Learned estimates of DFT results

aluminum-iron-boron amorphous alloy (67 at.% Al, 17 at.% Fe and 16 at.% B); ML-r2SCAN (remark: a learned potential made the glass); formation energy: 0.04 eV/atom
amorphous Sb58Ba10Te32; ML-r2SCAN+rVV10 (remark: a learned potential made the glass); formation energy: -0.19 eV/atom